Estimates for ideal, clean interfaces

Q: What does ML-predicted r²SCAN+rVV10 give for the rutile-type OsO2(101)–Fe(110) interface (remark: this method has passed no lab check, and failed one on pairs that react)?
A: The work of separation is 3.88 J/m².

Q: What does ML-predicted r²SCAN+rVV10 give for MgAu(111)/CoPt(100)?
A: The work of separation is 3.01 J/m².

Q: What does ML-predicted r²SCAN+rVV10 give for Dy(10-11)/cubic GaN(110) (remark: this method failed a lab check: work of separation)?
A: The work of separation is 3.03 J/m².

Task: estimate the ML-predicted r²SCAN+rVV10 result for Pm-3m TmMg(100) on I4/mcm Nb5Si3(110).
Answer: work of separation 3.17 J/m²

Q: What does ML-predicted r²SCAN+rVV10 give for Co2B(101)/Zr5Te4(110)?
A: The work of separation is 2.25 J/m².

Task: estimate the ML-predicted r²SCAN+rVV10 result for HoTl(110)/LaMg2(110).
Answer: work of separation 1.97 J/m²

Q: What does ML-predicted r²SCAN+rVV10 give for Ba2ZnAs2(110)/ZnGeN2(100)?
A: The work of separation is 0.99 J/m².

Q: What does ML-predicted r²SCAN+rVV10 give for HfMo2(110)/Cs(110)?
A: The work of separation is 0.94 J/m².

Task: estimate the ML-predicted r²SCAN+rVV10 result for the Al2O3(0001) (corundum type)–Ca(001) interface (remark: this method failed a lab check: a work of adhesion's change between two substrates).
Answer: work of separation 1.78 J/m²

Q: What does ML-predicted r²SCAN+rVV10 give for NdCd(111)/MoP(10-10)?
A: The work of separation is 2.43 J/m².

Q: What does ML-predicted r²SCAN+rVV10 give for Ni3N(0001)/Ca(111)?
A: The work of separation is 3.24 J/m².

Q: What does ML-predicted r²SCAN+rVV10 give for MgB2(10-10)/rhombohedral InSe(0001) (remark: this method failed a lab check: work of separation)?
A: The work of separation is 0.82 J/m².

Task: estimate the ML-predicted r²SCAN+rVV10 result for P-3m1 Ni2In3(10-10) on Pnnm RuAs2(010) (remark: this method failed a lab check: work of separation).
Answer: work of separation 2.23 J/m²

Task: estimate the ML-predicted r²SCAN+rVV10 result for ScAl3(100)/Ba2NF(0001) (remark: this method failed a lab check: work of separation).
Answer: work of separation 1.05 J/m²

Task: estimate the ML-predicted r²SCAN+rVV10 result for LuMg(100)/LuRh2(100).
Answer: work of separation 4.34 J/m²

Task: estimate the ML-predicted r²SCAN+rVV10 result for Ti2AlC(0001)/PdGa(100).
Answer: work of separation 3.72 J/m²

Task: estimate the ML-predicted r²SCAN+rVV10 result for Cmce Ga(100) on P63/mmc Ti(10-11).
Answer: work of separation 3.36 J/m²

Task: estimate the ML-predicted r²SCAN+rVV10 result for Co2Al9(101)/TiSi(001).
Answer: work of separation 3.1 J/m²

Q: What does ML-predicted r²SCAN+rVV10 give for Sr(0001)/cubic ZrO2(110) (remark: this method failed a lab check: work of separation)?
A: The work of separation is 1.36 J/m².

Task: estimate the ML-predicted r²SCAN+rVV10 result for TiIr3(100)/CaAg(001).
Answer: work of separation 3.19 J/m²

Q: What does ML-predicted r²SCAN+rVV10 give for R-3m Sb2Te3(0001) on Cmc21 Ag5SbS4(010)?
A: The work of separation is 0.27 J/m².

Task: estimate the ML-predicted r²SCAN+rVV10 result for P-6m2 MoC(10-10) on Pm-3n V3Sb(111).
Answer: work of separation 4.67 J/m²

Q: What does ML-predicted r²SCAN+rVV10 give for SrPd2(110)/MgPd(110)?
A: The work of separation is 2.33 J/m².

Task: estimate the ML-predicted r²SCAN+rVV10 result for NdZn(100)/Au(100).
Answer: work of separation 3.21 J/m²

Q: What does ML-predicted r²SCAN+rVV10 give for Ba2ZrO4(001)/KBiS2(10-14)?
A: The work of separation is 0.89 J/m².

Q: What does ML-predicted r²SCAN+rVV10 give for Pd7Se4(100)/ScGe(111)?
A: The work of separation is 2.36 J/m².

Task: estimate the ML-predicted r²SCAN+rVV10 result for Sb2Te(0001)/Dy2O2Te(101) (remark: this method failed a lab check: work of separation).
Answer: work of separation 0.33 J/m²

Q: What does ML-predicted r²SCAN+rVV10 give for LaRu2(111)/Fe3Si(100)?
A: The work of separation is 3.11 J/m².

Q: What does ML-predicted r²SCAN+rVV10 give for Sb2Te(0001)/NdTe(100)?
A: The work of separation is 0.72 J/m².

Q: What does ML-predicted r²SCAN+rVV10 give for Pm-3m YZn(111) on Im-3m Mo(111)?
A: The work of separation is 3.49 J/m².

Q: What does ML-predicted r²SCAN+rVV10 give for ScNi2(100)/HfN(100)?
A: The work of separation is 2.73 J/m².

Task: estimate the ML-predicted r²SCAN+rVV10 result for rhombohedral LaAlO3(01-12)/ZnGa2Se4(100).
Answer: work of separation 0.35 J/m²